Estimates, from a fitted model

Columns: ML-estimated band gap energy [eV]; ML-estimated volume per atom V₀ [Å³]; ML-estimated Debye temperature [kelvins]
K₃Bi₀.₇₅Tm₀.₂₅O₃: 2.94 21.1 236
H0.6Cl1.4: 3.93 21.7 159
RbBaAsS₄ (Pnma): 2.90 28.8 185
Cs₀.₀₃K₀.₉₇BiS₂: 1.35 27.4 226
Tl₀.₉₇Cs₀.₀₃Br: 2.83 32.6 121
Cs2WO0.9Cl5.1: 1.22 29.5 134
Ge₀.₀₃Si₀.₉₇: 1.08 20.2 605
KIrAsO₅: 1.22 14.54 311
NdZnAsSe: 1.26 23.6 268
Cu1.1O6Sr0.9WZn: 2.37 11.68 368
RbEuAsSe₄: 1.23 30.0 151
Ho₂MnSiSeO₆: 3.49 13.86 386
NSe₂: 2.07 22.8 159
Cu₂Zn₀.₆Cd₀.₄SnTe₄: 0.77 28.5 207
LiFe₀.₃Sn₁.₇O₄: 2.67 11.47 482
Ca4Ti5Si4O22 (C2/m): 3.67 11.54 613
Zr₂Sr₃Se₇: 1.05 27.5 240
EuAg₄Sb₂S₆: 1.50 22.5 179
Ti₂V₂O₉: 2.47 13.56 477
Al₂Hg₅Te₈: 0.87 32.0 143
Zn₁.₉₂Cd₀.₀₈In₂S₅ (R3m): 2.74 22.3 265
BaCuBiSe3: 1.03 27.2 189
B₀.₀₄Ga₀.₉₆As: 1.39 22.2 348
FeAsS0.1Se0.9: 0.26 15.84 478
Rb₄Cu₃Bi₉S₁₇: 0.66 26.0 202
Sb₅S₇Cl: 1.68 24.8 206
K3Co6.75Mo2Br2.25: 1.40 20.5 206
MgIn2Se2O2: 2.03 19.41 263
Ba₄Fe₂O₇: 2.42 17.33 317
Hf₅Tl₄Se₆S₆: 1.16 25.5 179
NaIn₃Te₁₀P₂: 1.18 33.2 147
Ba₁.₇₆₄H₂.₅₂₉I₀.₃Br₀.₇: 3.11 22.7 215